## lutetium mononitride (LuN) (P63/mmc)
ML-r2SCAN results
Young's modulus: 217 GPa

## CsSr7Mg4Zn28 (Pnma)
ML-r2SCAN results
Young's modulus: 65 GPa

## Al2Ge2O7 (C2/c)
ML-r2SCAN results
Young's modulus: 174 GPa

## SrAu2In2 (I4/mmm)
ML-r2SCAN results
Young's modulus: 53 GPa

## Cs3AuS2 (R-3c)
ML-r2SCAN+rVV10 results
Young's modulus: 15.3 GPa

## Zn3Cu8Ag9 (P21/c)
ML-r2SCAN results
Young's modulus: 93 GPa

## Sc2P (R-3m)
ML-r2SCAN+rVV10 results
Young's modulus: 113 GPa

## K2ZrSi2O7 (C2/c)
ML-LDA results
Young's modulus: 125 GPa